Learned estimates of DFT results for materials that may not exist

1. Li4Mn2(N2O7)Se6 (P2/c): ML-r²SCAN+U shear modulus μ 13.8 GPa
2. (10-11) CoSi10B2Ru2Pt24 surface (R-3): ML-r2SCAN E_ads(H) from r2SCAN -0.59 eV
3. WN(10-10)/KGa3(112) interface: ML-r²SCAN+rVV10 (remark: this method failed a lab check) work of interfacial separation 1.10 J/m2
4. Rh5Al2Si (Pbam): ML-r2SCAN bulk modulus B 230 GPa